Neural-network predictions for real and hypothetical materials (not first-principles results).

* La2Ag5Co5 (Pmmm), (001) surface: an ML model of the study of adsorption in HSE06 (starting from r²SCAN's structures) adsorption energy E<sub>ads</sub> of O at the HSE06 level -1.34 eV